Estimates, from a fitted model

# ML-estimated electron work function [eV]; ML-estimated thermal conductivity [W/m·K]; ML-estimated Young's modulus [GPa]; ML-estimated shear modulus [GPa]
iron palladium oxide FePdO2: 4.81, 78, 180, 70
C6S4O2: 5.21, 2.94, 12, 4.78
neodymium phosphide NdP6: 3.95, 3.54, 78, 32.3
lanthanum calcium boride La0.23Ca0.77B6 (space group Pm-3m): 2.62, 18.2, 260, 110
TiGe1.91Al0.09 (space group Fddd): 4.51, 22.3, 200, 83
yttrium antimonide Y11Sb10: 4.11, 15.8, 100, 39.8
ZrS1.14Se0.86 (space group P-3m1): 5.32, 6.5, 60, 24.9
calcium barium oxide Ca3BaO: 2.78, 15.4, 36, 14.7
intermetallic LuGa2: 4.16, 21.2, 130, 52
HgH5CI3N2: 4.89, 0.79, 12, 4.84
intermetallic CsFe2Bi2: 2.15, 1.50, 39, 15.3
cobalt bromide Co5Br8: 4.99, 1.99, 25, 9.5
titanium iron telluride Ti0.051Fe0.969Te: 4.79, 2.79, 49, 19.2
PtSO5: 6.80, 7.8, 80, 32.9
Sr0.9Sn0.1PdSF: 4.34, 3.41, 80, 31.8
TlBi0.28Sb0.72Te2 (space group R-3m): 4.76, 0.76, 50, 19.9
Hg0.94Sb0.06: 4.34, 10.4, 24, 8.4
vanadium germanide VGe: 4.49, 7.2, 230, 93
tungsten telluride W3Te4: 5.10, 2.99, 44, 16.7
CdIBr: 5.18, 0.82, 23, 9.0
GaSi0.9Sn0.1S: 5.19, 6.4, 66, 26.7
Br0.95Cl0.05: 5.23, 0.67, 12, 4.76
dysprosium indium sulfide DyInS3: 4.89, 1.32, 75, 29.3
Al2SSe2: 5.36, 2.38, 51, 20.2
molybdenum scandium oxide Mo4Sc2O15 (space group P-1): 5.59, 2.83, 63, 25.2
FeBrF: 4.52, 2.50, 45, 17.8
TlBi0.5Sb0.5Te2 (space group R-3m): 4.74, 0.78, 50, 19.5
Co3B0.95Au0.05: 4.53, 17.0, 230, 86
Pb1.96Cu0.04N2O7F2: 5.42, 0.96, 31, 12.1
Mn3Ga2 (space group P4/mbm): 4.22, 8.9, 150, 61
Au2YNa3K2Cl14: 5.62, 0.77, 18, 6.9
H5GeSnBr3N2: 4.88, 1.01, 18, 7.2